According to ML-r²SCAN+rVV10 with HSE06 band edges, the Re(0001)/rutile-structured SnO2(101) interface has a φ_Bn of -0.03 eV.
At the ML-r²SCAN+rVV10 with HSE06 band edges level, the Sb(0001)/ZrO2(100) (polar orthorhombic hafnia type) interface shows a φ_Bn of 1.74 eV.
According to ML-r²SCAN+rVV10 with HSE06 band edges, the Pb(111)/thortveitite-structured Sc2Si2O7(110) interface has a φ_Bn of 1.74 eV.
According to ML-r²SCAN+rVV10 with HSE06 band edges, the Ru(0001)/rhombohedral trifluoride-structured AlF3(11−20) interface has a φ_Bn of 2.28 eV.
According to ML-r²SCAN+rVV10 with HSE06 band edges, the Tl(0001)/rock salt-structured LiCl(110) interface has a φ_Bn of 3.47 eV.
According to ML-r²SCAN+rVV10 with HSE06 band edges, Sb(0001) on CuAlO2(01−12) (delafossite structure) has a φ_Bn of 1.86 eV.
At the ML-r²SCAN+rVV10 with HSE06 band edges level, the Cu(111)/orthorhombic perovskite-structured LaInO3(100) interface shows a φ_Bn of 1.58 eV.
According to ML-r²SCAN+rVV10 with HSE06 band edges, Fe(110) on Sr-ended SrSnO3(010) (orthorhombic perovskite structure) has a φ_Bn of 0.02 eV.
According to ML-r²SCAN+rVV10 with HSE06 band edges, the CuPd(110)/HfO2(210) (polar orthorhombic hafnia type) interface has a φ_Bn of 3.07 eV.
According to ML-r²SCAN+rVV10 with HSE06 band edges, CuPd(110) on MgTiO3(10−14) (ilmenite structure) has a φ_Bn of 1.49 eV.
According to ML-r²SCAN+rVV10 with HSE06 band edges, the CuZn(110)/wolframite-structured InTaO4(010) interface has a φ_Bn of 1.84 eV.
According to ML-r²SCAN+rVV10 with HSE06 band edges, the Os(0001)/pseudobrookite-structured Ta3N5(110) interface has a φ_Bn of 0.62 eV.
At the ML-r²SCAN+rVV10 with HSE06 band edges level, the Ce(111)/rhombohedral perovskite-structured LaAlO3(10−10) interface shows a φ_Bn of 1.08 eV.
According to ML-r²SCAN+rVV10 with HSE06 band edges, Be(0001) on MgO(001) (rock salt structure) has a φ_Bn of 5.00 eV.
At the ML-r²SCAN+rVV10 with HSE06 band edges level, the Na(110)/SiO2(001) (α-cristobalite type) interface shows a φ_Bn of 2.27 eV.
At the ML-r²SCAN+rVV10 with HSE06 band edges level, the Na(110)/β-NaFeO2-structured LiGaO2(010) interface shows a φ_Bn of 0.81 eV.